formula  space group  method  effective mass of a hole (m*h) [m_e]
C16H32Cl2Cr2N2O2  P-1  ML-r²SCAN+rVV10  38